{"compound": "Ba₄CaMn₂Sb₆Se₂", "space_group": "P-4m2, #115", "system": "Ca_Ba–Ba_Ca double antisite, charge: 0", "method": "ML-DFT (r2SCAN)", "total energy change on exchanging the positions of two nearby atoms [eV]": 0.3}
{"compound": "OTeTl₄", "space_group": "P2₁/m, #11", "system": "Te_Tl–Tl_Te double antisite, charge: 0", "method": "ML-DFT (r2SCAN)", "total energy change on exchanging the positions of two nearby atoms [eV]": 1.6}
{"compound": "Ni₆Si₂Sn₅", "space_group": "P-62m, #189", "system": "Si_Ni–Ni_Si double antisite, charge: 0", "method": "ML-DFT (r2SCAN)", "total energy change on exchanging the positions of two nearby atoms [eV]": 1.7}
{"compound": "Cu₂Sn₂Sr", "space_group": "P4/nmm, #129", "system": "Cu_Sn–Sn_Cu double antisite, charge: 0", "method": "ML-DFT (r2SCAN)", "total energy change on exchanging the positions of two nearby atoms [eV]": 0.9}
{"compound": "TaReSi4", "space_group": "P6422", "system": "Ta and Re on each other's sites, charge: 0", "method": "ML-DFT (r2SCAN)", "total energy change on exchanging the positions of two nearby atoms [eV]": 0.4}
{"compound": "Bi₁₆HfO₅₆Sn₁₅", "space_group": "R-3, #148", "system": "Sn_Hf–Hf_Sn double antisite, charge: 0", "method": "ML-DFT (r2SCAN)", "total energy change on exchanging the positions of two nearby atoms [eV]": 0.0}
{"compound": "HfPd3", "space_group": "I4/mmm", "system": "Pd and Hf on each other's sites, charge: 0", "method": "ML-DFT (r2SCAN)", "total energy change on exchanging the positions of two nearby atoms [eV]": 2.7}
{"compound": "Al₂InSb₃", "space_group": "Cc, #9", "system": "Sb_Al–Al_Sb double antisite, charge: 0", "method": "ML-DFT (r2SCAN)", "total energy change on exchanging the positions of two nearby atoms [eV]": 2.3}